Estimated by a model fitted to DFT

| Crystal | Symmetry | System | Theory | Result |
|---|---|---|---|---|
| magnesium monoxide (MgO) | - | (Hf_Mg–Ga_O) defect complex | ML-DFT-HSE06 | pair binding energy ((Ga_O–Hf_Mg)^{-1} from Ga_O^{-1} + Hf_Mg^{0}, isolated defects minus complex) 1.16 eV |
| cubic boron monoarsenide | F-43m | (Zr_B–Si_B) defect complex | estimated DFT-HSE06 | pair binding energy (n-type limit, EF = Ec, isolated defects minus complex) -0.18 eV |